# Approximate values from a learned model for materials that may not exist (not first-principles results)

With an ML model of a dielectric-dependent hybrid+SOC, we obtain for Sr0.5Pb0.5HfO3/YInO3 on LaAl0.25Sc0.75O3(001) (remark: this method failed a lab check) a hole barrier from the first layer into the second of 0.6 eV.
Calculations on BaSn0.5Ge0.5O3/KTaO3 on BaTiO3(001) with an ML model of a dielectric-dependent hybrid+SOC (remark: this method failed a lab check) yield a hole barrier from the first layer into the second of 0.1 eV.
Calculations on β-Al0.25Ga1.75O3/β-ScIn0.5Ga0.5O3 on β-Al0.5In0.25Ga1.25O3(−201) with an ML model of a dielectric-dependent hybrid+SOC (remark: this method failed a lab check) yield a hole barrier from the first layer into the second of -0.3 eV.
Calculations on the β-Al₀.₇₅Ga₁.₂₅O₃/β-In₀.₂₅Ga₁.₇₅O₃ heterojunction on a (001) β-Al₁.₅In₀.₅O₃ substrate with an ML model of a dielectric-dependent hybrid+SOC (remark: this method failed a lab check) yield a hole barrier from the first layer into the second of 0.0 eV.
With an ML model of a dielectric-dependent hybrid+SOC, we obtain for the PbSn₀.₇₅Ti₀.₂₅O₃/PbSnO₃ heterojunction on a (001) La₀.₅Y₀.₅ScO₃ substrate (remark: this method failed a lab check) a hole barrier from the first layer into the second of 0.1 eV.
With an ML model of a dielectric-dependent hybrid+SOC, we obtain for the β-In₀.₂₅Ga₁.₇₅O₃/β-Al₁.₂₅In₀.₂₅Ga₀.₅O₃ heterojunction on a (2̄01) β-Al₀.₅Ga₁.₅O₃ substrate (remark: this method failed a lab check) a hole barrier from the first layer into the second of 0.3 eV.
With an ML model of a dielectric-dependent hybrid+SOC, we obtain for the β-Al₁.₅In₀.₂₅Ga₀.₂₅O₃/β-AlIn₀.₂₅Ga₀.₇₅O₃ heterojunction on a (2̄01) β-Ga₂O₃ substrate (remark: this method failed a lab check) a hole barrier from the first layer into the second of -0.1 eV.
Calculations on the Sr₀.₅Ca₀.₅SnO₃/NaTa₀.₅Nb₀.₅O₃ heterojunction on a (001) NdScO₃ substrate with an ML model of a dielectric-dependent hybrid+SOC (remark: this method failed a lab check) yield a hole barrier from the first layer into the second of -0.7 eV.
With an ML model of a dielectric-dependent hybrid+SOC, we obtain for β-Al1.25Ga0.75O3/β-Al1.5Ga0.5O3 on β-Al0.75In0.25GaO3(010) (remark: this method failed a lab check) a hole barrier from the first layer into the second of 0.1 eV.
With an ML model of a dielectric-dependent hybrid+SOC, we obtain for the KTa₀.₅Sb₀.₅O₃/Ba₀.₅Pb₀.₅TiO₃ heterojunction on a (001) BiScO₃ substrate (remark: this method failed a lab check) a hole barrier from the first layer into the second of -1.2 eV.
Calculations on the β-Al₀.₅Ga₁.₅O₃/β-AlIn₀.₅Ga₀.₅O₃ heterojunction on a (2̄01) β-Al₁.₅In₀.₅O₃ substrate with an ML model of a dielectric-dependent hybrid+SOC (remark: this method failed a lab check) yield a hole barrier from the first layer into the second of -0.2 eV.
With an ML model of a dielectric-dependent hybrid+SOC, we obtain for the Sr₀.₅Pb₀.₅Hf₀.₇₅Ge₀.₂₅O₃/SrZr₀.₂₅Sn₀.₇₅O₃ heterojunction on a (001) Ba₀.₅Sr₀.₅Hf₀.₂₅Sn₀.₇₅O₃ substrate (remark: this method failed a lab check) a hole barrier from the first layer into the second of 1.2 eV.